- Mg3Sc2SiTeP2Se4 (P1): ML-TASK estimated electronic band gap 2.03 eV
- strontium hydride (SrH2) (Pnma), (1 0 2) face: ML-r²SCAN γ_surf 0.55 J/m²
- Ac2 As4 Cd3 Hg2 S8 Te6 (P6mm), (10-10) face: ML-r²SCAN+rVV10 γ_surf 0.50 J/m²
- magnesium metagermanate (MgGeO3) (R-3), H(i) center: an ML model of the study of a defect (r²SCAN, against HSE06's band edges) (remark: further charges may be stable) E_f(defect) at EF = (EV + EC)/2 for the most favorable chemical potentials 0.83 eV
- Ac9 Al1 B3 O24 Y3 (R-3): ML-GW (G0W0@r²SCAN) estimated electronic band gap 6.24 eV
- B1 H4 Li2 S2 Y1 (P3), V(H) center: ML-HSE06 (remark: further charges may be stable) transition level ε(0/-) measured from the VBM 3.24 eV
- Zr3Sc2As10O5 (P-31m), (10-12) surface: ML-r²SCAN electron work function 4.52 eV
- Ge61Si18Te21 glass: ML-r²SCAN+rVV10 (remark: a learned potential made the glass) formation energy E_f 0.15 eV/atom
- monolayer PbI2/TaSe2 interface: ML-r²SCAN+rVV10 with HSE06 band edges (remark: this method failed a lab check) Schottky barrier to the conduction band 1.36 eV
- Ir3 Zn5 (Amm2): ML-PBEsol ρ(300 K) 19.9 μΩ-cm
- N4 Sc3 Ta1 (Cmmm), V(N)^0 center, N-rich growth conditions: ML-r²SCAN defect formation enthalpy ΔHf 3.92 eV
- La3In–4H-SiC(0001) interface: ML-r²SCAN with HSE06 band edges (remark: this method failed a lab check) Schottky barrier to the conduction band 1.09 eV